Formula	Space group	System	Theory	Ionisation energy [eV]
SrCaB2S3O14	C2	(100) surface, from the bulk band edges	ML-DFT-r2SCAN	8.9